Surrogate-model predictions

{"compound": "R-3m Sb(0001) on Cmcm YSi(010)", "method": "estimated r²SCAN+rVV10", "work of separation [J/m²]": 1.21}